Estimates for ideal, clean interfaces

Crystal  Functional  Remark  Separation work [J/m^2]
C2/m Pt3Si(110) on Pm-3m TaIr3(111)  ML-estimated r2SCAN+rVV10  -  4.82
hexagonal WC(10-11) on top of monoclinic HfTe3(001)  ML-estimated r2SCAN+rVV10  -  1.98
P6/mmm LaCu2(0001) on P-3m1 HfSe2(0001)  ML-estimated r2SCAN+rVV10  this method failed a lab check: work of separation  1.42
H-phase Ti2AlN(0001) on top of L12 VRh3(110)  ML-estimated r2SCAN+rVV10  -  5.46
Mn5Si3-type Ti5Si3(10-10) on top of orthorhombic Pd3B(010)  ML-estimated r2SCAN+rVV10  -  4.02
hexagonal NbAu2(10-11) on top of M'-type GdTaO4(001)  ML-estimated r2SCAN+rVV10  this method failed a lab check: work of separation  1.31
trigonal Ti3O(10-10) on top of B2 YbIn(111)  ML-estimated r2SCAN+rVV10  -  2.61
R-3c GaF3(10-14) on Fm-3m Li2S(110)  ML-estimated r2SCAN+rVV10  -  1.26
cubic TaIr3(111) on top of delafossite PtCoO2(01-12)  ML-estimated r2SCAN+rVV10  -  3.04
rhombohedral Al2O3(01-12) on top of tetragonal PtS(112)  ML-estimated r2SCAN+rVV10  -  0.96
Im-3m Cr(100) on P-31m InSiTe3(0001)  ML-estimated r2SCAN+rVV10  this method failed a lab check: work of separation  1.36
Pm-3m Sr3SnO(100) on P4/mbm YB4(001)  ML-estimated r2SCAN+rVV10  -  4.03
monoclinic AlNbO4(20-1) on top of tetragonal Sr2ZnN2(001)  ML-estimated r2SCAN+rVV10  -  2.4
fcc Cu(110) on top of cubic RuAl(110)  ML-estimated r2SCAN+rVV10  -  3.47
Cu3Au-type VIr3(110) on top of orthorhombic ScGe(001)  ML-estimated r2SCAN+rVV10  -  4.42
Pm-3m LaCd(111) on Im-3m Ta(110)  ML-estimated r2SCAN+rVV10  -  2.47
B2 TbZn(110) on top of cubic pyrochlore Ca2Ta2O7(110)  ML-estimated r2SCAN+rVV10  this method failed a lab check: work of separation  1.68
Pm-3m Sc3InN(110) on P63/mmc Tb(10-11)  ML-estimated r2SCAN+rVV10  -  2.19
pyrochlore Bi2Ru2O7(110) on top of cubic Rb2TeCl6(110)  ML-estimated r2SCAN+rVV10  this method failed a lab check: work of separation  0.62
β-Co(100) on top of rhombohedral YOF(0001)  ML-estimated r2SCAN+rVV10  this method failed a lab check: work of separation  0.43
rhombohedral Al2O3(01-12) on top of orthorhombic Ge2ON2(010)  ML-estimated r2SCAN+rVV10  -  2.17
monoclinic Li3TaO4(001) on top of cubic perovskite RbGeI3(100)  ML-estimated r2SCAN+rVV10  -  0.41
monoclinic MoO2(010) on top of 4H SiC(11-20)  ML-estimated r2SCAN+rVV10  this method failed a lab check: work of separation  3.18
cubic TiC(100) on top of hexagonal LaZn5(11-21)  ML-estimated r2SCAN+rVV10  -  2.2